# Predictions of a model fitted to DFT (not calculations)

We ran ML-DFT (r2SCAN) on amorphous Si80Zr20 oxynitride with 78% N (remark: a learned potential made the glass) and found that its static dielectric constant is 11.1.

We ran ML-DFT (r2SCAN) on amorphous Sc55Hf25Zr20 oxide (remark: a learned potential made the glass) and found that its static dielectric constant is 21.2.

When non-crystalline HfO2–La2O3–MgO (81.6 mol% HfO2, 11.7 mol% La2O3, 6.7 mol% MgO) is calculated with ML-DFT (r2SCAN) (remark: a learned potential made the glass), the static dielectric constant is 20.2.

We ran ML-DFT (r2SCAN) on non-crystalline Ge34Sb5Se61 (at.%) (remark: a learned potential made the glass) and found that its static dielectric constant is 12.7.

We ran ML-DFT (r2SCAN) on non-crystalline B2O3–SiO2–Al2O3 (34.1 mol% B2O3, 51.9 mol% SiO2, 14.1 mol% Al2O3) (remark: a learned potential made the glass) and found that its static dielectric constant is 4.06.

We ran ML-DFT (r2SCAN) on amorphous Pb46Sn35La19 oxide (remark: a learned potential made the glass) and found that its static dielectric constant is 18.7.

When amorphous Si76Al9Ge8Zn7 oxide is calculated with ML-DFT (r2SCAN) (remark: a learned potential made the glass), the static dielectric constant is 4.49.

When non-crystalline In2O3-ZnO-Ga2O3 (molar ratio 39.1:49.6:11.3) is calculated with ML-DFT (r2SCAN) (remark: a learned potential made the glass), the static dielectric constant is 14.6.

When amorphous In76H13O11 at 2.402 g/cm³ is calculated with ML-DFT (r2SCAN) (remark: a learned potential made the glass), the static dielectric constant is 22.0.

We ran ML-DFT (r2SCAN) on non-crystalline P2O5–TiO2 (46 mol% P2O5, 54 mol% TiO2) (remark: a learned potential made the glass) and found that its static dielectric constant is 10.4.

When amorphous Te89N11 oxide is calculated with ML-DFT (r2SCAN) (remark: a learned potential made the glass), the static dielectric constant is 23.8.

When non-crystalline Ta2O5–Al2O3 (71 mol% Ta2O5, 29 mol% Al2O3) is calculated with ML-DFT (r2SCAN) (remark: a learned potential made the glass), the static dielectric constant is 14.2.

We ran ML-DFT (r2SCAN) on non-crystalline Mg0.51Ti0.4Y0.09O0.68N0.51 (remark: a learned potential made the glass) and found that its static dielectric constant is 19.5.

When amorphous K46N41H13 at 2.816 g/cm³ is calculated with ML-DFT (r2SCAN) (remark: a learned potential made the glass), the static dielectric constant is 12.1.

We ran ML-DFT (r2SCAN) on non-crystalline Al0.48Hf0.33Zr0.19O1.01N0.5 (remark: a learned potential made the glass) and found that its static dielectric constant is 17.2.

We ran ML-DFT (r2SCAN) on non-crystalline ZnO–SnO2–Nb2O5 (88.2 mol% ZnO, 9.2 mol% SnO2, 2.6 mol% Nb2O5) (remark: a learned potential made the glass) and found that its static dielectric constant is 14.1.

When amorphous Zn40In39Cu21 oxide is calculated with ML-DFT (r2SCAN) (remark: a learned potential made the glass), the static dielectric constant is 14.5.

We ran ML-DFT (r2SCAN) on non-crystalline Nb2O5–HfO2 (46 mol% Nb2O5, 54 mol% HfO2) (remark: a learned potential made the glass) and found that its static dielectric constant is 20.5.

When amorphous La49Hf34Al17 oxide is calculated with ML-DFT (r2SCAN) (remark: a learned potential made the glass), the static dielectric constant is 20.7.

When non-crystalline B2O3–SnO2–HfO2 (33.3 mol% B2O3, 58.7 mol% SnO2, 8 mol% HfO2) is calculated with ML-DFT (r2SCAN) (remark: a learned potential made the glass), the static dielectric constant is 9.7.

When non-crystalline SiO2–B2O3–CaO (73.4 mol% SiO2, 13 mol% B2O3, 13.6 mol% CaO) is calculated with ML-DFT (r2SCAN) (remark: a learned potential made the glass), the static dielectric constant is 4.82.

We ran ML-DFT (r2SCAN) on amorphous Si41N34Zr25 oxide (remark: a learned potential made the glass) and found that its static dielectric constant is 8.1.

When non-crystalline Ga2O3–SrO–SiO2–Ta2O5 (27.1 mol% Ga2O3, 34.7 mol% SrO, 26.4 mol% SiO2, 11.8 mol% Ta2O5) is calculated with ML-DFT (r2SCAN) (remark: a learned potential made the glass), the static dielectric constant is 10.9.

When non-crystalline In2O3–GeO2–SnO2 (46 mol% In2O3, 29.2 mol% GeO2, 24.8 mol% SnO2) is calculated with ML-DFT (r2SCAN) (remark: a learned potential made the glass), the static dielectric constant is 14.5.